Rough figures, taken from calculations and perturbed at random

formula & symmetry & case & method & remark & result \\
\hline
wurtzite AlN & - & Hf-on-Al substitution in the first coordination shell of a single Al vacancy & approximate HSE06 & - & ε(0/-1) measured down from the conduction band edge 3.31 eV \\
monoclinic HfO2 & - & Ti_Hf-Zr_Hf complex & approximate HSE06 & - & 0/-1 charge-state transition energy above the VBM 4.06 eV \\
CuAu-I ordered InGaAs2 & P-4m2 & complex of S on the As site and a vacancy on the In site, an ordered alloy & approximate HSE06 & v_In can rearrange into a lower defect & binding energy (positive if they attract) (between neutral defects) 1.67 eV \\
β-Ga2O3 & - & Be_Ga-Cl_O pair & approximate HSE06 & - & neutral complex dissociation energy 4.66 eV \\
α-Al2O3 & - & Hf occupying one Al site and C substituting for Al on neighbouring sites & approximate HSE06 & C_Al–Hf_Al(0) has rearranged away from the named sites & (+2/0) level measured from the valence band maximum 4.69 eV \\
2H-WS2 & - & tungsten vacancy beside a rhenium atom occupying a tungsten site & approximate HSE06 & the donor level of Re_W is probably too deep & binding energy (positive if they attract) (between neutral defects) 1.39 eV \\
crystalline InGaZnO4, with Ga and Zn ordered in rows & - & tin in place of one indium atom next to a vacant gallium site & approximate HSE06 & the host may rearrange around Sn_In–v_Ga(+1) & (+1/-1) level measured from the valence band maximum 0.83 eV \\
wurtzite GaN & - & nearest-neighbour configuration of a single H interstitial and one Mn atom in place of a host Ga atom & approximate HSE06 & - & +2/+1 level, VBM-referenced 0.18 eV \\
monoclinic ZrO2 & - & F_O-F_i complex & approximate HSE06 & F_O–F_i can rearrange into a lower defect & ε(+1/0) − E_V 0.25 eV \\
C & Fd-3m & Mg_C-H_i pair & approximate HSE06 & - & transition level above valence band (+1/0) 1.1 eV \\
cubic BN & - & complex of substitutional beryllium on the boron sublattice and a vacancy on the nitrogen site & approximate HSE06 & - & transition level below conduction band (0/-1) 0.34 eV \\
molybdenite (MoS2) & P63/mmc & vacancy left by a missing S atom directly beside substitutional Ta on the Mo site & approximate HSE06 & at or just beyond a band edge in HSE06 & thermodynamic charge transition level (0/-1) from the valence band 0.07 eV \\
4H-SiC & - & nearest-neighbour pair of one As atom in place of a host Si atom and a single Si vacancy & approximate HSE06 & As_Si–v_Si(0) can rearrange into a lower defect; As_Si–v_Si can rearrange into a lower defect; v_Si can rearrange into a lower defect & binding energy (positive if they attract) (As_Si(+1) + v_Si(-1) → As_Si–v_Si(0)) 0.09 eV \\
wurtzite ZnO & - & S_O-H_i complex & approximate HSE06 & - & pair binding energy (S_O(0) + H_i(+1) → S_O–H_i(+1)) -0.18 eV \\